Output of a DFT surrogate for materials that may not exist (not first-principles results):

Within ML-r²SCAN, VNi2Ga on a ZnS(001) substrate is found to have an interface energy of 0.7 J/m².
Within ML-r²SCAN, ZrVSi on a Ge(001) substrate is found to have an interface energy of 0.4 J/m².
ScSe on an InP(110) substrate was studied in ML-r²SCAN, where its interface energy equals 0.0 J/m².
VH2 on an AlP(001) substrate was studied in ML-r²SCAN, where its interface energy equals 1.1 J/m².
YGa on an AlAs(110) substrate was studied in ML-r²SCAN, where its interface energy equals -0.5 J/m².
Within ML-r²SCAN, Co2Si on a BP(001) substrate is found to have an interface energy of 1.7 J/m².
Within ML-r²SCAN, Ca5Ag3 on O-terminated diamond(110) is found to have an interface energy of -1.6 J/m².
ScB12 on a Ga2AsSb(001) substrate was studied in ML-r²SCAN, where its interface energy equals 1.4 J/m².
Within ML-r²SCAN, IrGe on an AlP(110) substrate is found to have an interface energy of 0.9 J/m².
Within ML-r²SCAN, InP3 on GaN(000-1) is found to have an interface energy of 1.4 J/m².
Within ML-r²SCAN, ZrPt3 on an InAlP2(110) substrate is found to have an interface energy of 0.7 J/m².
Au3Cu on a diamond(110) substrate was studied in ML-r²SCAN, where its interface energy equals 4.7 J/m².
V3Pd on a Ga2AsP(110) substrate was studied in ML-r²SCAN, where its interface energy equals 0.5 J/m².
Within ML-r²SCAN, Ti2Cu3 on a GaP(110) substrate is found to have an interface energy of -0.4 J/m².
NbB2 on a ZnSe(001) substrate was studied in ML-r²SCAN, where its interface energy equals 1.0 J/m².
Within ML-r²SCAN, NbGa3 on a β-Ga2O3(100) substrate is found to have an interface energy of 1.6 J/m².
Pd2B on GaSb(110) was studied in ML-r²SCAN, where its interface energy equals 0.1 J/m².
Within ML-r²SCAN, VNi2 on a GaSb(001) substrate is found to have an interface energy of 0.8 J/m².
RhSn2 on a CdZnTe2(001) substrate was studied in ML-r²SCAN, where its interface energy equals 0.8 J/m².
Within ML-r²SCAN, Pt2Ge on GaAs(110) is found to have an interface energy of 0.5 J/m².
Within ML-r²SCAN, V2B3 on a CdS(0001) substrate is found to have an interface energy of 1.5 J/m².
Within ML-r²SCAN, NiP on an AlP(001) substrate is found to have an interface energy of 1.3 J/m².
HfRu on an AlAs(001) substrate was studied in ML-r²SCAN, where its interface energy equals 1.3 J/m².
Within ML-r²SCAN, NiBi2 on a ZnO(0001) substrate is found to have an interface energy of 0.9 J/m².
Re2P on F-terminated diamond(110) was studied in ML-r²SCAN, where its interface energy equals -2.8 J/m².
Within ML-r²SCAN, PtTe on a 4H-SiC(000-1) substrate is found to have an interface energy of 0.7 J/m².
Within ML-r²SCAN, V3B2 on a Ga2AsSb(001) substrate is found to have an interface energy of 1.5 J/m².
Zr3In on ZnO(000-1) was studied in ML-r²SCAN, where its interface energy equals -5.5 J/m².
Ni2In3 on a Ge(110) substrate was studied in ML-r²SCAN, where its interface energy equals 0.8 J/m².
TiCu on CdTe(110) was studied in ML-r²SCAN, where its interface energy equals 0.3 J/m².
Within ML-r²SCAN, Be4B on an InGaP2(001) substrate is found to have an interface energy of 1.1 J/m².